Within ML-r²SCAN, Ca4Al7ZnGa23Ni21 (space group Pnma) is found to have a plasma frequency of 3.4 eV.